CaMg5In6 (Immm, no. 71), (001) facet / ML-r2SCAN / workfunction 3.76 eV
Ba6PdGe2 (R-3m), (0001) surface / ML-r2SCAN / workfunction 2.27 eV